Estimated by a model fitted to DFT

ML-predicted r2SCAN+rVV10 gives PdAs2 (110) on cubic CdSe (110) (remark: this method failed a lab check: work of separation) a work of separation W_sep of 0.9 J/m2.

ML-predicted r2SCAN+rVV10 gives Cu2O (111) covered by Ni (001) (remark: this method failed a lab check: a work of adhesion's change between two substrates) a work of separation W_sep of 2.6 J/m2.

ML-predicted r2SCAN+rVV10 gives Ta2B (001) on Nb2Se9 (001) (remark: this method failed a lab check: work of separation) a work of separation W_sep of 3.7 J/m2.

ML-predicted r2SCAN+rVV10 gives SrF2 (110) covered by In (101) (remark: this method failed a lab check: a work of adhesion's change between two substrates) a work of separation W_sep of 0.3 J/m2.

ML-predicted r2SCAN+rVV10 gives hexagonal MoTe2 (0001) on AgScO2 (11-20) a work of separation W_sep of 0.4 J/m2.

ML-predicted r2SCAN+rVV10 predicts that Cu2GeTe3 (010) on RbTmO2 (0001) (remark: this method failed a lab check: work of separation) has a work of separation W_sep of 0.3 J/m2.

ML-predicted r2SCAN+rVV10 predicts that V2C (111) covered by Sr (001) (remark: this method has passed no lab check, and failed one on pairs that react) has a work of separation W_sep of 1.8 J/m2.

ML-predicted r2SCAN+rVV10 predicts that CuAl2 (110) on V3B2 (100) has a work of separation W_sep of 4 J/m2.

ML-predicted r2SCAN+rVV10 gives Pm-3m Ti3AlN(100) on R-3m RbYS2(0001) (remark: this method failed a lab check: work of separation) a work of separation W_sep of 0.3 J/m2.

ML-predicted r2SCAN+rVV10 gives Ni2B (211) on NbSi2 (0001) a work of separation W_sep of 4.3 J/m2.

ML-predicted r2SCAN+rVV10 predicts that Pnma Sr2Sn(001) on P41212 MgAs4(101) has a work of separation W_sep of 1.3 J/m2.

ML-predicted r2SCAN+rVV10 predicts that B-terminated ReB2 (0001) covered by V (110) (remark: this method has passed no lab check, and failed one on pairs that react) has a work of separation W_sep of 5.4 J/m2.